{"formula": "crystalline ScTaC₂/a-Al₂O₃", "xc": "ML-DFT (r2SCAN)", "remark": "a learned potential made the glass; this method failed a lab check", "effective work function [eV]": 4.37}
{"formula": "Zr₃Nb/a-Al₂O₃, with 4.5 O/nm² at the interface", "xc": "ML-DFT (r2SCAN)", "remark": "a learned potential made the glass; this method failed a lab check", "effective work function [eV]": 3.68}